Machine-learning estimates, not calculations

{"formula": "cubic TbHg (110)/hexagonal NiSb (10-11) stack", "xc": "ML-estimated r2SCAN+rVV10", "work of separation [J/m²]": 2.61}
{"formula": "Fd-3m YPt2(100) on Fm-3m Rh(110)", "xc": "ML-estimated r2SCAN+rVV10", "work of separation [J/m²]": 4.29}
{"formula": "orthorhombic Ta3N5 (001)/cubic CdF2 (111) stack", "xc": "ML-estimated r2SCAN+rVV10", "work of separation [J/m²]": 1.2}
{"formula": "hexagonal Mg (10-10)/γ-AgI (111)A stack", "xc": "ML-estimated r2SCAN+rVV10", "remark": "this method failed a lab check: work of separation", "work of separation [J/m²]": 0.81}
{"formula": "hexagonal CaAgP (10-10)/tetragonal Th2N2Te (101) stack", "xc": "ML-estimated r2SCAN+rVV10", "work of separation [J/m²]": 1.59}
{"formula": "cubic LuPd (110)/trigonal GeO2 (10-10) stack", "xc": "ML-estimated r2SCAN+rVV10", "remark": "this method failed a lab check: work of separation", "work of separation [J/m²]": 3.78}
{"formula": "P63/mmc Pr(0001) on I-42d CuInSe2(101)", "xc": "ML-estimated r2SCAN+rVV10", "remark": "this method failed a lab check: work of separation", "work of separation [J/m²]": 2.25}
{"formula": "C15 MgCu2 (111)/cubic ZrO2 (111) stack", "xc": "ML-estimated r2SCAN+rVV10", "remark": "this method failed a lab check: work of separation", "work of separation [J/m²]": 1.05}
{"formula": "P4/nmm BiOCl(001) on Pm-3m BaZrO3(110)", "xc": "ML-estimated r2SCAN+rVV10", "work of separation [J/m²]": 0.41}
{"formula": "orthorhombic YSi (001)/γ′-Cu3Al (001) stack", "xc": "ML-estimated r2SCAN+rVV10", "work of separation [J/m²]": 2.2}
{"formula": "Co-terminated FeSi-type CoSi (111)/Ta (110) interface", "xc": "ML-estimated r2SCAN+rVV10", "remark": "this method has passed no lab check, and failed one on pairs that react", "work of separation [J/m²]": 4.51}
{"formula": "P4/mmm MnPt(001) on Cmc21 Bi2GeO5(100)", "xc": "ML-estimated r2SCAN+rVV10", "remark": "this method failed a lab check: work of separation", "work of separation [J/m²]": 2.47}